Surrogate-model predictions

formula & method & remark & result \\
\hline
orthorhombic PtGe2 (101)/tetragonal ScVO4 (100) & estimated r2SCAN+rVV10 & this method failed a lab check: work of separation & work per unit area to separate the interface into two free surfaces 0.8 J m-2 \\
fcc Al (100)/CsCl-type SmRh (110) & estimated r2SCAN+rVV10 & - & work per unit area to separate the interface into two free surfaces 2.9 J m-2 \\
W5Si3-structured Mo5Si3 (101)–CuPd (110) interface & estimated r2SCAN+rVV10 & this method has passed no lab check, and failed one on pairs that react & reversible work per unit area to separate the interface into two free surfaces 3.8 J m-2 \\
413 MAX phase AlTi4N3 (0001)/C15 YNi2 (100) & estimated r2SCAN+rVV10 & - & work per unit area to separate the interface into two free surfaces 4.1 J m-2 \\
orthorhombic SrNbO3 (010)/cubic CdS (100) & estimated r2SCAN+rVV10 & this method failed a lab check: work of separation & work per unit area to separate the interface into two free surfaces 1.5 J m-2 \\
monoclinic TiS3 (001)/rhombohedral GaF3 (0001) & estimated r2SCAN+rVV10 & - & work per unit area to separate the interface into two free surfaces 0.2 J m-2 \\
cubic ScPt (111)/cubic LaMg2 (111) & estimated r2SCAN+rVV10 & - & work per unit area to separate the interface into two free surfaces 2.6 J m-2 \\
Pnma Ru2Si(010) on R-3m RbTbSe2(10-14) & estimated r2SCAN+rVV10 & this method failed a lab check: work of separation & work per unit area to separate the interface into two free surfaces 1.3 J m-2 \\
β′-NbRu (101)/hexagonal Cr2AlC (0001) & estimated r2SCAN+rVV10 & - & work per unit area to separate the interface into two free surfaces 5.3 J m-2 \\
tetragonal MoO2 (001)/orthorhombic CaAg (010) & estimated r2SCAN+rVV10 & - & work per unit area to separate the interface into two free surfaces 2 J m-2 \\
tetragonal PbTiO3 (100)/orthorhombic FeP2 (101) & estimated r2SCAN+rVV10 & - & work per unit area to separate the interface into two free surfaces 1.8 J m-2 \\
fcc Cu (100)/rhombohedral NaNO3 (10-14) & estimated r2SCAN+rVV10 & this method failed a lab check: work of separation & work per unit area to separate the interface into two free surfaces 0.6 J m-2 \\
bcc Nb (100)/hexagonal Nb3Te4 (10-10) & estimated r2SCAN+rVV10 & - & work per unit area to separate the interface into two free surfaces 2.4 J m-2 \\
B2 TiRe (100)/tetragonal LaOBr (001) & estimated r2SCAN+rVV10 & this method failed a lab check: work of separation & work per unit area to separate the interface into two free surfaces 0.5 J m-2 \\
C2/c SrGa4O7(110) on P63/mmc LaSeF(10-14) & estimated r2SCAN+rVV10 & - & work per unit area to separate the interface into two free surfaces 1.3 J m-2 \\
Cmc21 Ag2GeS3(100) on Fm-3m KBr(110) & estimated r2SCAN+rVV10 & - & work per unit area to separate the interface into two free surfaces 0.3 J m-2 \\